Estimated by a model fitted to DFT

According to surrogate r²SCAN+rVV10, P63/mmc Ti3AlC2(0001) on Pm-3m Ba3SnO(110) has a W_sep of 1.47 J/m^2.
According to surrogate r²SCAN+rVV10, a PdSi(011)/PdTe(101̄0) stack has a W_sep of 1.63 J/m^2.
According to surrogate r²SCAN+rVV10, a Sb₂Te(0001)/GdVO₄(100) stack (remark: this method failed a lab check: work of separation) has a W_sep of 0.3 J/m^2.
According to surrogate r²SCAN+rVV10, an YGa₂(0001)/LiGa(110) stack has a W_sep of 1.82 J/m^2.
At the surrogate r²SCAN+rVV10 level, a HfN(100)/CoF₂(100) stack (remark: this method failed a lab check: work of separation) shows a W_sep of 2.44 J/m^2.
According to surrogate r²SCAN+rVV10, an Al(110)/KYS₂(101̄4) stack (remark: this method failed a lab check: work of separation) has a W_sep of 0.7 J/m^2.
According to surrogate r²SCAN+rVV10, CuZn(110) on PtSi(210) (MnP structure) (remark: this method has passed no lab check, and failed one on pairs that react) has a W_sep of 2.38 J/m^2.
At the surrogate r²SCAN+rVV10 level, Fm-3m PtIn2(110) on Fd-3m MgSc2S4(110) (remark: this method failed a lab check: work of separation) shows a W_sep of 0.77 J/m^2.
According to surrogate r²SCAN+rVV10, a PtSe₂(0001)/Sb₂Te₂Se(0001) stack (remark: this method failed a lab check: work of separation) has a W_sep of 0.31 J/m^2.
According to surrogate r²SCAN+rVV10, a tetragonal PbTiO₃(100)/YCuS₂(100) stack has a W_sep of 1.15 J/m^2.
According to surrogate r²SCAN+rVV10, a TiO₂(110) (P4₂/mnm)/RuTe₂(110) stack has a W_sep of 0.69 J/m^2.
According to surrogate r²SCAN+rVV10, Fm-3m CsF(100) on Ibam SiSe2(010) has a W_sep of 0.17 J/m^2.
At the surrogate r²SCAN+rVV10 level, a TbZn(100)/KZnF₃(100) stack (remark: this method failed a lab check: work of separation) shows a W_sep of 2.9 J/m^2.
At the surrogate r²SCAN+rVV10 level, I4/mmm BaO2(001) on I-43m Ca4Al6O13(100) shows a W_sep of 0.99 J/m^2.
According to surrogate r²SCAN+rVV10, a NdSe(100)/Ti₃AlN(110) stack has a W_sep of 2.32 J/m^2.
At the surrogate r²SCAN+rVV10 level, I4/mmm K2HgO2(001) on Pnma Sb2S3(100) shows a W_sep of 0.26 J/m^2.